# Properties predicted by machine learning (not first-principles results)

* CaAgP(10-10) covered by ScPt3(100): ML-r2SCAN+rVV10 with HSE06 band edges (remark: this method failed a lab check) Schottky barrier height for electrons 0.09 eV